Estimates for ideal, clean interfaces

film of Ni3S2(10-11) on VB(010) by ML-predicted r²SCAN+rVV10 => W_sep 3.5 J m-2
film of Ba3Nb2O8(0001) on FeAs2(010) by ML-predicted r²SCAN+rVV10 => W_sep 0.4 J m-2
film of LaH2(111) on TiSi2(021) (Cmcm) by ML-predicted r²SCAN+rVV10 => W_sep 2.1 J m-2
film of CoSn2(101) on BaH2(100) by ML-predicted r²SCAN+rVV10 (remark: this method failed a lab check: work of separation) => W_sep 0.9 J m-2
film of fcc Co(110) on FeSe2(010) by ML-predicted r²SCAN+rVV10 (remark: this method failed a lab check: work of separation) => W_sep 2.4 J m-2
film of Th(110) on BaZrO3(110) by ML-predicted r²SCAN+rVV10 (remark: this method failed a lab check: work of separation) => W_sep 1.6 J m-2
film of cubic SrZrO3(110) on Ba3Nb2O8(01-12) by ML-predicted r²SCAN+rVV10 => W_sep 1.2 J m-2
film of SrPd2(110) on ThO2(110) by ML-predicted r²SCAN+rVV10 (remark: this method failed a lab check: work of separation) => W_sep 1.3 J m-2
film of CaSO4(001) on AlNbO4(001) by ML-predicted r²SCAN+rVV10 => W_sep 0.5 J m-2
film of ScPt(110) on BaZnOS(110) by ML-predicted r²SCAN+rVV10 (remark: this method failed a lab check: work of separation) => W_sep 2 J m-2
film of Ni3Se2(01-12) on KYS2(10-14) by ML-predicted r²SCAN+rVV10 (remark: this method failed a lab check: work of separation) => W_sep 0.4 J m-2
film of HfRu(111) on Al4C3(0001) by ML-predicted r²SCAN+rVV10 (remark: this method failed a lab check: work of separation) => W_sep 2.6 J m-2
cubic perovskite-structured KTaO3(110) with a Mo(110) overlayer by ML-predicted r²SCAN+rVV10 (remark: this method failed a lab check: a work of adhesion's change between two substrates) => W_sep 1.6 J m-2
film of Sr2SnS4(100) on tetragonal HfO2(001) by ML-predicted r²SCAN+rVV10 => W_sep 0.6 J m-2
film of Au(111) on NaNO3(11-20) by ML-predicted r²SCAN+rVV10 (remark: this method failed a lab check: work of separation) => W_sep 0.4 J m-2
film of Si3Ge(112) [diamond structure (110)] on Y3TaO7(100) by ML-predicted r²SCAN+rVV10 => W_sep 1.5 J m-2